Q: What does ML-HSE06 with spin–orbit coupling give for the Si1−xGex (x = 0.28125)/Si1−xGex (x = 0.1875) heterojunction on Si0.75Ge0.25(001) (remark: this method failed a lab check)?
A: The conduction band step from Si0.71875Ge0.28125 to Si0.8125Ge0.1875 is -0.1 eV.

Q: What does ML-HSE06 with spin–orbit coupling give for the InxGa1−xSb (x = 0.4375)/indium antimonide heterojunction on ZnTe(001) (remark: this method failed a lab check)?
A: The conduction band step from In0.4375Ga0.5625Sb to InSb is -0.1 eV.